ML-r2SCAN with hybrid band edges predicts that the MoS₂ monolayer/amorphous Zr₀.₈Al₀.₂O₁.₃₈N₀.₃₅ interface (remark: a learned potential made the glass; this method failed a lab check) has a CBM of Zr₀.₈Al₀.₂O₁.₃₈N₀.₃₅ relative to MoS₂ of 1.69 eV.
ML-DFT (r2SCAN) gives TcPt₆Ge (space group Fm3̄m, #225) a formation energy from the elements of -0.12 eV atom⁻¹.
ML-r2SCAN+rVV10 with HSE06 band edges predicts that S on Cd's site in ZnCd3S4 (space group P-43m) (in the growth that favours it most) (remark: further charges may be stable) has a ΔH_f (E_F = E_VBM + E_g/2) of 2.13 eV.
ML-r2SCAN with HSE06 band edges gives a S substitutional on Sr (S_Sr) in ordered Ba₀.₂₅Sr₀.₇₅F₂ (space group Pm3̄m, #221) (remark: further charges may be stable) a (−1/0) CTL above the VBM of 6.32 eV.
ML-r2SCAN+rVV10 with HSE06 band edges predicts that monolayer phosphorene on Ga(010) (remark: this method failed a lab check) has an electron barrier height of 0.56 eV.
ML-r2SCAN+U predicts that La₃W₂O₁₀ (space group P4̄m2, #115) has a predicted E_gap of 1.24 eV.
ML-DFT (r2SCAN) predicts that Cr₄Mn₃ (space group I4/mmm, #139) has an orientation-averaged linear expansion coefficient α(300 K) of 13.7 ppm/K.
ML-DFT (r2SCAN) gives a dilute Pd solute in Sn (space group I41/amd) a solution energy E_sol (elemental solute reference) of -0.49 eV.
ML-DFT (r2SCAN) gives Ni9RhGe4 (space group I222) a formation energy from the elements of -0.23 eV atom⁻¹.
ML-r2SCAN+rVV10 with HSE06 band edges gives Rh(001) on BiOCl(001) (matlockite structure) an electron barrier height of 0.06 eV.
an ML model of the study of adsorption in HSE06 (starting from r2SCAN's structures) gives the (101) surface of Mo₅Si₃ (pentamolybdenum trisilicide) (space group I4/mcm, #140) an adsorption energy E_ads of O at the HSE06 level of -1.38 eV.
ML-r2SCAN+rVV10 gives (Al₂O₃)₀.₄₆(MgO)₀.₄₃₈(TiO₂)₀.₁₀₂ glass (remark: a learned potential made the glass) an energy of formation ΔE_f of -3.16 eV atom⁻¹.
ML-r2SCAN+rVV10 with HSE06 band edges predicts that a VIr₃(100) (Pm3̄m) contact on Ba₂ZnN₂(001) (I4/mmm) (remark: this method failed a lab check) has an electron barrier height of 0.30 eV.
ML-DFT (r2SCAN) predicts that Ge₂₀As₁₂Te₄₃Se₂₅ glass (at.%) (remark: a learned potential made the glass) has a low-frequency dielectric constant of 16.9.
ML-r2SCAN+rVV10 gives a Ho₂O₂Se(001) slab (space group I4/mmm, #139) a surface formation energy of 1.10 J/m².
ML-r2SCAN+rVV10 and PBEsol+U gives ordered Rb₁.₅Li₁.₅Ce₂YS₆ (space group P1, #1) a total (electronic + ionic) dielectric constant of 13.1.
ML-r2SCAN+rVV10 predicts that C₉H₁₂N₂O₃ (space group P1̄, #2) has an effective mass (holes) of 8.2 mₑ.
ML-r2SCAN+rVV10 gives MnGa(001) (P4/mmm) grown on B(101̄1) (R3̄m), fit 2 (remark: this method failed a lab check) a work of separation of 3.96 J/m².
ML-HSE06 with spin–orbit coupling predicts that a GaAs₀.₁₈₇₅Sb₀.₈₁₂₅/In₀.₁₈₇₅Al₀.₈₁₂₅As₀.₆₈₇₅Sb₀.₃₁₂₅ heterostructure, coherently strained to (001)-oriented InP (remark: this method failed a lab check) has a CBM of In₀.₁₈₇₅Al₀.₈₁₂₅As₀.₆₈₇₅Sb₀.₃₁₂₅ relative to GaAs₀.₁₈₇₅Sb₀.₈₁₂₅ of 0.20 eV.
ML-hybrid DFT (HSE06) predicts that interstitial As (Asᵢ) in Rb₃Lu₂AsO₇ (space group Pnma, #62) (remark: further charges may be stable) has a (−1/0) CTL above the VBM of 3.09 eV.
ML-DFT (r2SCAN) predicts that Sr₂Mg₃O₅ (space group C2/m, #12) has an orientation-averaged linear expansion coefficient α(300 K) of 12.6 ppm/K.
ML-r2SCAN with HSE06 band edges gives Er on Au's site in Au2O3 (space group Fdd2) (remark: further charges may be stable; 4f levels left out) a (0/+1) CTL above the VBM of 0.53 eV.
an ML model of the study of adsorption in HSE06 (starting from r2SCAN's structures) gives a Rb₂K₂HgAs₂(0001) slab (space group R3̄m, #166) an adsorption energy E_ads of O at the HSE06 level of 1.22 eV.
ML-hybrid DFT (HSE06) predicts that an Al substitutional on Ta (Al_Ta) in lithiowodginite (LiTa₃O₈) (remark: further charges may be stable) has a (−1/0) CTL above the VBM of 1.20 eV.